Estimated by a model fitted to DFT

InGaZnO4 (P2/m), Sr on Ga's site next to interstitial Cr, an ordered alloy by ML-predicted HSE06 -> E_bind (energy cost of separating the pair) for Sr_Ga⁻ + Crᵢ³⁺ → (Sr_Ga-Crᵢ)²⁺ 1.43 eV
4H-SiC, interstitial nitrogen paired with a substitutional gallium impurity at the silicon site (Nᵢ–Ga_Si) by ML-estimated HSE06 -> E_bind (energy cost of separating the pair) for Ga_Si⁻ + Nᵢ⁰ → (Ga_Si-Nᵢ)⁻ 0.07 eV
cuprite Cu₂O, substitutional tellurium impurity at the oxygen site paired with a substitutional carbon impurity at the oxygen site (TeO–CO) by estimated HSE06 -> E_bind (energy cost of separating the pair) for C_O²⁻ + Te_O⁰ → (C_O-Te_O)²⁻ 0.34 eV
zinc-blende InP (F-43m), Ga on P's site next to Si on In's site by ML-predicted HSE06 -> E_bind (energy cost of separating the pair) for Fermi level at the conduction band minimum 1 eV
monoclinic ZrO₂ (P2₁/c), interstitial sodium paired with a vacant zirconium site (Naᵢ–Va_Zr) by ML-predicted HSE06 -> E_bind (energy cost of separating the pair) for Va_Zr⁴⁻ + Naᵢ⁺ → (Va_Zr-Naᵢ)³⁻ 3.02 eV
monoclinic HfO₂, substitutional phosphorus impurity at the hafnium site paired with a substitutional magnesium impurity at the hafnium site (PHf–MgHf) by ML-HSE06 -> E_bind (energy cost of separating the pair) for neutral defects 3.58 eV
α-Al₂O₃, interstitial beryllium paired with a substitutional indium impurity at the aluminum site (Beᵢ–In_Al) by surrogate HSE06 -> E_bind (energy cost of separating the pair) for In_Al⁰ + Beᵢ⁰ → (In_Al-Beᵢ)⁰ 0.71 eV
diamond cubic Si (Fd3̄m), interstitial sodium paired with substitutional antimony (Naᵢ–Sb_Si) by ML-estimated HSE06 -> E_bind (energy cost of separating the pair) for Sb_Si⁺ + Naᵢ⁺ + 2 e⁻ → (Sb_Si-Naᵢ)⁰ -0.05 eV
cubic Y₂O₃ (Ia3̄), substitutional titanium impurity at the yttrium site paired with a substitutional silver impurity at the yttrium site (TiY–AgY) by ML-predicted HSE06 -> E_bind (energy cost of separating the pair) for neutral defects 3.26 eV
low quartz (SiO₂), interstitial copper paired with a substitutional antimony impurity at the silicon site (Cuᵢ–Sb_Si) by surrogate HSE06 -> E_bind (energy cost of separating the pair) for Fermi level at the conduction band minimum 0.36 eV
zinc-blende GaP (F-43m), N on P's site next to Ni on Ga's site by ML-HSE06 -> E_bind (energy cost of separating the pair) for N_P⁰ + Ni_Ga⁰ → (N_P-Ni_Ga)⁰ 0.1 eV
β-Ga₂O₃, interstitial manganese paired with interstitial lithium (Mnᵢ–Liᵢ) by ML-predicted HSE06 -> E_bind (energy cost of separating the pair) for Liᵢ⁺ + Mnᵢ⁺ → (Liᵢ-Mnᵢ)²⁺ -0.17 eV
ZrHfO₄ (Pc), interstitial nitrogen paired with a substitutional phosphorus impurity at the zirconium site (Nᵢ–P_Zr), alloy with ordered site occupancy by ML-HSE06 -> E_bind (energy cost of separating the pair) for P_Zr⁺ + Nᵢ²⁺ → (P_Zr-Nᵢ)³⁺ 1.04 eV
anatase TiO₂, interstitial hydrogen paired with a substitutional indium impurity at the titanium site (Hᵢ–In_Ti) by estimated HSE06 -> E_bind (energy cost of separating the pair) for Fermi level at the host's own trapped hole's level -0.09 eV
ZB GaAs, interstitial iron paired with a substitutional niobium impurity at the gallium site (Feᵢ–Nb_Ga) by ML-predicted HSE06 -> E_bind (energy cost of separating the pair) for neutral defects 0.36 eV
hafnon (HfSiO₄), substitutional phosphorus impurity at the silicon site paired with a substitutional manganese impurity at the hafnium site (PSi–MnHf) by estimated HSE06 -> E_bind (energy cost of separating the pair) for Mn_Hf²⁻ + P_Si⁺ → (Mn_Hf-P_Si)⁻ 0.99 eV
cubic diamond (C), substitutional magnesium paired with substitutional fluorine (MgC–FC) by ML-estimated HSE06 -> E_bind (energy cost of separating the pair) for Fermi level in the middle of the gap 6.95 eV
wurtzite ZnO (P63mc), B on Zn's site next to Hf on Zn's site by ML-predicted HSE06 -> E_bind (energy cost of separating the pair) for Fermi level at the conduction band minimum -0.59 eV
wurtzite GaN (P6₃mc), interstitial potassium paired with a substitutional potassium impurity at the gallium site (Kᵢ–K_Ga) by ML-HSE06 -> E_bind (energy cost of separating the pair) for Fermi level in the middle of the gap 1.32 eV
sphalerite ZnSe, K on Zn's site next to Zn on Se's site by surrogate HSE06 -> E_bind (energy cost of separating the pair) for K_Zn⁻ + Zn_Se⁺ → (K_Zn-Zn_Se)⁰ 0.97 eV
bixbyite In₂O₃ (Ia3̄), substitutional tungsten impurity at the indium site paired with a substitutional beryllium impurity at the indium site (WIn–BeIn) by surrogate HSE06 -> E_bind (energy cost of separating the pair) for Be_In⁻ + W_In³⁺ → (Be_In-W_In)²⁺ 1.45 eV
2H-MoS₂ (P6₃/mmc), interstitial iron paired with a substitutional hafnium impurity at the molybdenum site (Feᵢ–Hf_Mo) by ML-estimated HSE06 -> E_bind (energy cost of separating the pair) for Fermi level at the valence band maximum 1.14 eV
diamond-cubic Ge (Fd3̄m), interstitial iron paired with substitutional bismuth (Feᵢ–Bi_Ge) by ML-estimated HSE06 -> E_bind (energy cost of separating the pair) for neutral defects 0.05 eV
wurtzite AlN (P6₃mc), substitutional silicon impurity at the aluminum site paired with a substitutional arsenic impurity at the nitrogen site (SiAl–AsN) by surrogate HSE06 -> E_bind (energy cost of separating the pair) for As_N⁺ + Si_Al⁺ → (As_N-Si_Al)²⁺ -0.31 eV
2H-WS₂, interstitial lithium paired with a substitutional oxygen impurity at the sulfur site (Liᵢ–O_S) by ML-estimated HSE06 -> E_bind (energy cost of separating the pair) for neutral defects 0.06 eV
cubic Sc₂O₃, substitutional nitrogen impurity at the oxygen site paired with a substitutional hafnium impurity at the scandium site (NO–HfSc) by ML-estimated HSE06 -> E_bind (energy cost of separating the pair) for neutral defects 3.7 eV
zinc-blende SiGe, substitutional magnesium impurity at the silicon site paired with a substitutional carbon impurity at the silicon site (MgSi–CSi), alloy with ordered site occupancy by ML-estimated HSE06 -> E_bind (energy cost of separating the pair) for C_Si⁰ + Mg_Si⁰ → (C_Si-Mg_Si)⁰ 0.35 eV
rock-salt MgO, interstitial copper paired with a substitutional indium impurity at the magnesium site (Cuᵢ–In_Mg) by ML-estimated HSE06 -> E_bind (energy cost of separating the pair) for Fermi level at the valence band maximum -1.31 eV
Si2N2O (Cmc21), Cl on O's site next to interstitial Na by ML-predicted HSE06 -> E_bind (energy cost of separating the pair) for Fermi level at the valence band maximum -0.6 eV
rutile SnO₂, substitutional antimony impurity at the tin site paired with a substitutional hafnium impurity at the tin site (SbSn–HfSn) by ML-HSE06 -> E_bind (energy cost of separating the pair) for Fermi level in the middle of the gap 0.07 eV